| compound | space group | system | method | remark | result |
|---|---|---|---|---|---|
| MgSeO3 | Pnma | - | ML-HSE | - | predicted energy gap 5.67 eV |
| ordered K0.6Na0.4AuF6 (01-12) | P321, No. 150 | from the bulk band edges | ML-r²SCAN | - | IP 9.50 eV |
| KGdMgO3 (001) | C2/m, No. 12 | - | ML-r²SCAN+U+rVV10 | - | IP 2.63 eV |
| BaPd2Ag2 | I4/mmm, No. 139 | - | ML-r²SCAN | - | shear modulus G 22.8 GPa |
| amorphous 53.8Al2O3-38.5Ga2O3-7.7TiO2 (mol%) | - | - | ML-r²SCAN | a learned potential made the glass | ΔE_form -2.78 eV/atom |
| ordered Be4ZnTe2.5S2.5 (1-22) | P-1, No. 2 | - | ML-r²SCAN | - | surface energy per unit area 0.40 J m-2 |
| amorphous 71.9SiO2-12.4Al2O3-15.7SrO (mol%) | - | - | ML-r²SCAN | a learned potential made the glass | predicted E_g including tail states 4.52 eV |
| BeGa2Te2 | Cm, No. 8 | - | ML-r²SCAN+rVV10 | - | shear modulus G 27.7 GPa |
| Li2P3 | C2/m, No. 12 | phosphorus vacancy, defect formation energy minimized over growth conditions | ML-r²SCAN with HSE06 band edges | further charges may be stable | defect formation energy at mid-gap 1.22 eV |
| niobium(110)/Ca-ended orthorhombic perovskite-type calcium zirconate (010) stack | - | - | ML-r²SCAN+rVV10 with HSE06 band edges | - | Schottky barrier Φ_n 1.01 eV |
| Be2V3In2N5 | I-42d, No. 122 | - | ML-HSE | - | predicted energy gap 0.00 eV |
| Pu4Al2Tl2CdI20 | P63/m | - | ML-r²SCAN+rVV10 | - | hole eff. mass 17.6 mₑ |